Estimates, from a fitted model

compound | ML-estimated high-frequency relative permittivity
RbP3 is 5.3
S2N is 4.6
DyInS3 is 6.9
Al0.28Zn0.0368Hg0.0032Ga0.68N is 4.8
Mg7BiO12 is 3.4
TlZn2AsF10 is 2.3
EuTaO4 is 4.4
Gd9Y3IrO20 is 4.1
Rb6SiF10 is 1.9
Fe0.97Cu0.03Cr2S4 is 12
SiO1.92Se0.08 (space group P42/mnm) is 3.3
TmBi2FO4 is 4.9
Mg0.92Ni0.08F2 is 1.8
Eu2Si2O7 is 3.2
SbF2 is 3.3
Mo0.8W0.2S2 (space group P63/mmc) is 12
AgSe2Br9 is 5.6
Al0.01Ga0.99As is 11
Bi0.5Y0.5PO4 is 3.6
Zn0.62Hg0.38Se is 7.7
Sr3As2 is 7.9
Ag4ISBr is 5.7
Al0.7In0.3N is 4.7
Na3Nb3SiO11 is 3.8
Gd2FeMoS6 is 11
BaDy2Y2O7 is 4.0
ZrCu2SnF10 is 2.4
TiMnS3 is 11
K3LiGaBr7 is 2.8
SrSmAlO4 is 3.8
CsTe2O3F3 is 3.1
ScAsO4 is 3.7